1. junction between InxAl1−xAs (x = 0.0625) and GaAs1−xSbx (x = 0.5) on a (110) GaAs substrate: ML-HSE06 with spin–orbit coupling (remark: this method failed a lab check) valence band discontinuity ΔE_v (positive if higher in In0.0625Al0.9375As) -1.17 eV
2. C15 YPt2 (110)/CsCl-type TmTl (111): ML-r2SCAN+rVV10 (remark: this method failed a lab check) W_sep 3.25 J/m²
3. Zn2Ti2O5 (P2/m): ML-r2SCAN+U predicted energy gap 0.08 eV
4. CuGeLuS3 (Cmcm, #63): ML-GW (G₀W₀@r2SCAN) predicted energy gap 1.77 eV
5. As4Se8Si (F-43m, #216), point defect Br_{Se}, at the chemical potential limit most favorable to the defect: ML-r2SCAN+rVV10 with HSE06 band edges (remark: further charges may be stable) defect formation energy E^f for a mid-gap Fermi level 0.66 eV
6. Sc7SiTe5 (Cmcm, #63), (130) facet: ML-r2SCAN E_surf 0.64 J/m²
7. Ag2LiO13W3 (P21/c, #14): ML-HSE06, on the structure from r2SCAN+U optical permittivity ε_opt 6.28
8. ScGa2/silicon (001): ML-r2SCAN interfacial energy γ 0.73 J/m²
9. Ge0.42Te0.31Se0.17Si0.1 glass: an ML model of a learned potential density (d) 4.76 g cm⁻³
10. HfTi2N (C2/m), neutral N vacancy, N-rich: ML-r2SCAN formation enthalpy 4.58 eV
11. Si0.52B0.24Zr0.19Ti0.05O1.88 glass: ML-r2SCAN (remark: a learned potential made the glass) static k value 5.96
12. Pt2Ge on AlN(10-10): ML-r2SCAN with HSE06 band edges (remark: this method failed a lab check) n-SBH 2.89 eV